Output of a DFT surrogate for possibly hypothetical materials (not first-principles results)

Calculations on Zr6NS8O33F9 (space group P1) with ML-r²SCAN with spin–orbit coupling yield a conduction spin splitting coefficient α of 0.0316 eV Å. With ML-r²SCAN with spin–orbit coupling, we obtain for C$_{16}$H$_{10}$Cl$_2$Br$_2$O$_4$ (space group P2$_1$/c) a conduction spin splitting coefficient α of 0.0000 eV Å. With ML-r²SCAN with spin–orbit coupling, we obtain for Sr$_5$Zr$_7$O$_{23}$ (space group R-3) a conduction spin splitting coefficient α of 0.0000 eV Å. With ML-r²SCAN with spin–orbit coupling, we obtain for TiN$_2$O$_7$ (space group P2$_1$/c) a conduction spin splitting coefficient α of 0.0000 eV Å. With ML-r²SCAN with spin–orbit coupling, we obtain for Mg8Zn4Sn3As12 (space group Pnma) a conduction spin splitting coefficient α of 0.0000 eV Å. Calculations on Cs$_4$Co$_2$W$_2$N$_7$ (space group P-1) with ML-r²SCAN with spin–orbit coupling yield a conduction spin splitting coefficient α of 0.0000 eV Å. Calculations on KIn5S8 (space group C2/m) with ML-r²SCAN with spin–orbit coupling yield a conduction spin splitting coefficient α of 0.0000 eV Å. Calculations on Sr$_2$CaAs$_2$O$_8$ (space group R-3m) with ML-r²SCAN with spin–orbit coupling yield a conduction spin splitting coefficient α of 0.0000 eV Å. With ML-r²SCAN with spin–orbit coupling, we obtain for CsBiP$_{12}$W$_2$O$_{38}$ (space group P-3m1) a conduction spin splitting coefficient α of 0.0000 eV Å. With ML-r²SCAN with spin–orbit coupling, we obtain for C$_{15}$H$_8$BrNO$_2$ (space group P-1) a conduction spin splitting coefficient α of 0.0000 eV Å. With ML-r²SCAN with spin–orbit coupling, we obtain for K$_2$Se (space group P2/m) a conduction spin splitting coefficient α of 0.0000 eV Å. With ML-r²SCAN with spin–orbit coupling, we obtain for Rb$_4$Zr$_2$Ge$_3$O$_{12}$ (space group R-3c) a conduction spin splitting coefficient α of 0.0000 eV Å. With ML-r²SCAN with spin–orbit coupling, we obtain for AgCdAlCl6 (space group P-31c) a conduction spin splitting coefficient α of 0.0000 eV Å. With ML-r²SCAN with spin–orbit coupling, we obtain for Rb$_2$Sr(SeO$_3$)$_2$ (space group R-3m) a conduction spin splitting coefficient α of 0.0000 eV Å. Calculations on C$_2$H$_8$Cl$_6$AgNPa (space group P2$_1$/c) with ML-r²SCAN with spin–orbit coupling yield a conduction spin splitting coefficient α of 0.0000 eV Å. With ML-r²SCAN with spin–orbit coupling, we obtain for LiOsWO6 (space group P42nm) a conduction spin splitting coefficient α of 0.2300 eV Å. With ML-r²SCAN with spin–orbit coupling, we obtain for HoNbO4 (space group C2/c) a conduction spin splitting coefficient α of 0.0000 eV Å. Calculations on K$_3$Cu$_3$As$_2$ (space group R-3m) with ML-r²SCAN with spin–orbit coupling yield a conduction spin splitting coefficient α of 0.0000 eV Å. Calculations on Ag$_3$Mg$_2$P$_5$O$_{16}$ (space group P2/c) with ML-r²SCAN with spin–orbit coupling yield a conduction spin splitting coefficient α of 0.0000 eV Å. With ML-r²SCAN with spin–orbit coupling, we obtain for Li$_2$ZnF$_4$ (space group Pnma) a conduction spin splitting coefficient α of 0.0000 eV Å. Calculations on Mn$_{12}$H$_{14}$I$_2$Te$_2$ (space group P2$_1$/c) with ML-r²SCAN with spin–orbit coupling yield a conduction spin splitting coefficient α of 0.0000 eV Å. With ML-r²SCAN with spin–orbit coupling, we obtain for AuC$_3$NH$_5$F (space group P2$_1$/m) a conduction spin splitting coefficient α of 0.0000 eV Å. Calculations on Cs2W5O16 (space group Ccce) with ML-r²SCAN with spin–orbit coupling yield a conduction spin splitting coefficient α of 0.0000 eV Å. Calculations on Cs$_6$Rb$_6$ZnCdBr$_{16}$ (space group R-3m) with ML-r²SCAN with spin–orbit coupling yield a conduction spin splitting coefficient α of 0.0000 eV Å. Calculations on CsNaAgCl3 (space group P21/m) with ML-r²SCAN with spin–orbit coupling yield a conduction spin splitting coefficient α of 0.0000 eV Å. Calculations on Sb$_4$O$_5$F$_2$ (space group P2$_1$/c) with ML-r²SCAN with spin–orbit coupling yield a conduction spin splitting coefficient α of 0.0000 eV Å. Calculations on BaBe$_2$(PSe$_4$)$_2$ (space group P-3m1) with ML-r²SCAN with spin–orbit coupling yield a conduction spin splitting coefficient α of 0.0000 eV Å. With ML-r²SCAN with spin–orbit coupling, we obtain for Li$_3$LaBi$_2$Te$_2$S$_4$ (space group I-4m2) a conduction spin splitting coefficient α of 0.7854 eV Å. Calculations on Sc$_2$(SeO$_3$)$_2$(SeO$_4$) (space group P2$_1$/c) with ML-r²SCAN with spin–orbit coupling yield a conduction spin splitting coefficient α of 0.0000 eV Å. With ML-r²SCAN with spin–orbit coupling, we obtain for KRbLi2Tl2Br6 (space group P21/m) a conduction spin splitting coefficient α of 0.0000 eV Å. Calculations on ZrPO$_4$ (space group Cm) with ML-r²SCAN with spin–orbit coupling yield a conduction spin splitting coefficient α of 0.0808 eV Å. With ML-r²SCAN with spin–orbit coupling, we obtain for C$_{12}$H$_{16}$O$_4$ (space group P-1) a conduction spin splitting coefficient α of 0.0000 eV Å.